Estimates, from a fitted model

Columns: ML-estimated volume per atom [Å^3]; ML-estimated highest phonon frequency [cm⁻¹]
V₂₉H₂₂F₂N₄O, 8.5 1300
MnH₉C₃I₂O₄, 13.4 3100
DyZnGd₆B₆O₄, 14.5 740
Sc₅Te₂In₄, 24 240
Eu(AsS₂)₂, 24 380
LiLa₉Mo₁₆O₃₅, 13.0 700
SmFe₂B₂, 12.4 640
Si₄Pb₄Cu₄C₂₈BrF₄, 16.1 2000
InOY3, 22 380
Cl₉Cs₃Hf₂, 31 310
AgCo₃S₃, 15.7 390
CuLi2N10H3, 10.6 3200
Na₂Sr(WO₄)₂, 14.6 920
Cs₂GeBr₆, 34 240
Li₃Yb(AsO₄)₂, 11.8 970
Bi2Al6H6O15, 9.2 2100
Ba(SnAs)₂, 29 190
Mn2Zr9Ge8, 18.1 300
Ru₂₉H₂₁N₃O, 8.9 1100
TlYb₀.₇Ga₀.₃S₃, 25 420
GdCrH₇C₂N₈, 10.2 3600
Lu₃Ge₃W₂, 19.1 250
Ho₂Si₄Cu₂O₁₃, 12.1 1100
AlBrO, 18.4 850
Ni₀.₇₅Ir₀.₂₅As, 14.5 300
FeH₆Re₂C₆I₆O₉ [P1̄], 19.4 2600
Na₂H₄SO₆, 10.5 2900
SrNa4N2O5F6, 13.0 1400
CsSm(CrO₄)₂, 16.9 980
Li₁.₉Na₀.₁MgNiO₄, 8.6 640
Al₂RhMn₄Cl₇O₄, 19.2 770
K2Ag2SO5, 16.2 990